Estimates, from a fitted model

Columns: ML-estimated bandgap [electron-volts]; ML-estimated volume per atom [Å³]; ML-estimated tensile modulus [gigapascals]; ML-estimated formation enthalpy [eV/atom]; ML-estimated bulk modulus B [GPa]
In0.53Ga0.37Al0.1As0.95P0.05 1.01, 25.1, 90, -0.36, 67
Cs₄SnPb₃Br₁₂ 2.05, 39.4, 20, -1.40, 16.3
Cd₀.₉₉Bi₀.₀₁S 2.43, 25.0, 47, -0.76, 61
In0.4Ga0.6As0.27P0.73 1.81, 22.8, 100, -0.43, 76
SrH₂Br₂O₇ 5.14, 13.74, 44, -0.84, 32.4
Rb₄CaBi₄S₁₅Ni₆ 0.73, 23.1, 49, -0.75, 33.3
HgGa₄TeSb₄ 0.47, 29.4, 69, -0.21, 54
In₁.₈Sc₀.₂O₃ 3.70, 12.73, 170, -2.10, 176